Predictions of a model fitted to DFT for materials that may not exist.

When ErFe4Pt6Au2 (F222) is calculated with ML-DFT (r2SCAN), the imaginary dielectric function ε<sub>2</sub> (interband only) at 3 eV is 16. We ran ML-DFT (r2SCAN) on La3Zn9Co6Rh (Imm2) and found that its imaginary dielectric function ε<sub>2</sub> (interband only) at 3 eV is 13. When the calcium magnesium tin arsenide Ca<sub>2</sub>Mg<sub>4</sub>Sn<sub>3</sub>As (P-4m2, #115) is calculated with ML-DFT (r2SCAN), the imaginary dielectric function ε<sub>2</sub> (interband only) at 3 eV is 21. When La<sub>2</sub>Al<sub>2</sub>Ni<sub>5</sub>Pt<sub>3</sub> intermetallic (P4<sub>2</sub>/mmc, #131) is calculated with ML-DFT (r2SCAN), the imaginary dielectric function ε<sub>2</sub> (interband only) at 3 eV is 12. When SrMgAg<sub>2</sub> intermetallic (P6<sub>3</sub>/mmc, #194) is calculated with ML-DFT (r2SCAN), the imaginary dielectric function ε<sub>2</sub> (interband only) at 3 eV is 3.2. We ran ML-DFT (r2SCAN) on CrMnCu<sub>6</sub> intermetallic (P4/mmm, #123) and found that its imaginary dielectric function ε<sub>2</sub> (interband only) at 3 eV is 12. When GeSiTe<sub>2</sub> (Pmmm, #47) is calculated with ML-r²SCAN+rVV10, the imaginary dielectric function ε<sub>2</sub> (interband only) at 3 eV is 13. We ran ML-DFT (r2SCAN) on Ca2IrPt3Sn4 (P-4m2) and found that its imaginary dielectric function ε<sub>2</sub> (interband only) at 3 eV is 6.9.